Task: estimate the ML-r2SCAN meta-GGA result for La3Hf3Te2As8 in P42/mmc.
Answer: imaginary part of the interband dielectric function at 1 eV 16.4

Task: estimate the ML-r2SCAN meta-GGA result for Pu2CuAs2 in P63/mmc.
Answer: imaginary part of the interband dielectric function at 1 eV 13.8

Q: What does ML-r2SCAN meta-GGA give for La2Sc6Ag in C2/m?
A: The imaginary part of the interband dielectric function at 1 eV is 38.0.

Q: What does ML-r2SCAN meta-GGA give for tetragonal Ag₃Au₄Al in I4/mmm?
A: The imaginary part of the interband dielectric function at 1 eV is 26.8.